ML-r²SCAN+rVV10 with HSE06 band edges predicts that AgGaS2(101) (I-42d) on a GaF3(10-14) (R-3c) substrate has a valence-band edge of AgGaS2 above that of GaF3 of 5.3 eV. ML-r²SCAN+rVV10 with HSE06 band edges gives SrO(100) (Fm-3m) on a Bi2Se3(0001) (R-3m) substrate a valence-band edge of SrO above that of Bi2Se3 of 0.3 eV. ML-r²SCAN+rVV10 with HSE06 band edges gives BaSrTi2O6(100) (I4mm) [perovskite (110)] on a SrY2O4(100) (Pnma) substrate a valence-band edge of BaSrTi2O6 above that of SrY2O4 of -0.4 eV. ML-r²SCAN+rVV10 with HSE06 band edges predicts that SnO2(110) (P42/mnm) on a CdGeAs2(101) (I-42d) substrate has a valence-band edge of SnO2 above that of CdGeAs2 of -3.0 eV. ML-r²SCAN+rVV10 with HSE06 band edges predicts that RbLuS2(10-14) (R-3m) on a MgSb2O6(100) (P42/mnm) substrate has a valence-band edge of RbLuS2 above that of MgSb2O6 of 2.6 eV. ML-r²SCAN+rVV10 with HSE06 band edges predicts that KF(100) (Fm-3m) on a MgF2(110) (P42/mnm) substrate has a valence-band edge of KF above that of MgF2 of 1.5 eV. ML-r²SCAN+rVV10 with HSE06 band edges gives P41212 TeO2(101) on R-3m LaCuO2(11-20) a valence-band edge of TeO2 above that of LaCuO2 of -1.2 eV. ML-r²SCAN+rVV10 with HSE06 band edges gives ZnS(10-10) (P63mc) [4H polytype] on an Ag2GeO3(001) (P212121) substrate a valence-band edge of ZnS above that of Ag2GeO3 of -0.2 eV. ML-r²SCAN+rVV10 with HSE06 band edges gives HfZrO4(001) (P-1) [baddeleyite (001)] on a GeS2(001) (P21/c) substrate a valence-band edge of HfZrO4 above that of GeS2 of -0.7 eV. ML-r²SCAN+rVV10 with HSE06 band edges gives Pca21 Bi2MoO6(120) on Fm-3m HfO2(110) a valence-band edge of Bi2MoO6 above that of HfO2 of 0.1 eV. ML-r²SCAN+rVV10 with HSE06 band edges predicts that Pnma Sb2Se3(100) on I-4 ZnGa2Te4(001), fit 2 has a valence-band edge of Sb2Se3 above that of ZnGa2Te4 of -0.7 eV. ML-r²SCAN+rVV10 with HSE06 band edges gives F-43m YNiBi(110) on Pm-3m BaSnO3(100), fit 2 a valence-band edge of YNiBi above that of BaSnO3 of 3.4 eV. ML-r²SCAN+rVV10 with HSE06 band edges predicts that ScAuSn(100) (F-43m) on an Ar(111) (Fm-3m) substrate has a valence-band edge of ScAuSn above that of Ar of 7.0 eV. ML-r²SCAN+rVV10 with HSE06 band edges predicts that SrMg2As2(0001) (P-3m1) on a Sr2TiO4(001) (I4/mmm) substrate, coincidence cell 2 has a valence-band edge of SrMg2As2 above that of Sr2TiO4 of 2.8 eV. ML-r²SCAN+rVV10 with HSE06 band edges gives LiF(100) (Fm-3m) on a PdSe(001) (P42/mbc) substrate a valence-band edge of LiF above that of PdSe of -4.4 eV. ML-r²SCAN+rVV10 with HSE06 band edges gives HfGeO4(001) (I41/a) on a PbZrO3(001) (Pbam) substrate a valence-band edge of HfGeO4 above that of PbZrO3 of -1.6 eV. ML-r²SCAN+rVV10 with HSE06 band edges gives P42/nmc HfO2(100) on I-4 InPS4(100) a valence-band edge of HfO2 above that of InPS4 of -0.3 eV. ML-r²SCAN+rVV10 with HSE06 band edges gives CaTe(100) (Fm-3m) on a Ba2ZnBi2(010) (Ibam) substrate a valence-band edge of CaTe above that of Ba2ZnBi2 of -1.6 eV. ML-r²SCAN+rVV10 with HSE06 band edges gives ZnGeN2(010) (Pna21) on a BiGaO3(001) (Pcca) substrate a valence-band edge of ZnGeN2 above that of BiGaO3 of 0.1 eV. ML-r²SCAN+rVV10 with HSE06 band edges predicts that CaMg2As2(0001) (P-3m1) on an YF3(111) (Pnma) substrate has a valence-band edge of CaMg2As2 above that of YF3 of 6.8 eV. ML-r²SCAN+rVV10 with HSE06 band edges gives Fm-3m CaS(100) on F-43m GaN(111)A, fit 2 a valence-band edge of CaS above that of GaN of 0.1 eV. ML-r²SCAN+rVV10 with HSE06 band edges predicts that KI(100) (Fm-3m) on an AgCd2GaS4(100) (Pmn21) substrate has a valence-band edge of KI above that of AgCd2GaS4 of -0.6 eV. ML-r²SCAN+rVV10 with HSE06 band edges gives SrHBr(001) (P4/nmm) on a Ca2Ta2O7(110) (Fd-3m) substrate a valence-band edge of SrHBr above that of Ca2Ta2O7 of -1.0 eV. ML-r²SCAN+rVV10 with HSE06 band edges predicts that I41/amd BaCu2O2(001) on Pmna PdP2O6(010) has a valence-band edge of BaCu2O2 above that of PdP2O6 of 1.6 eV.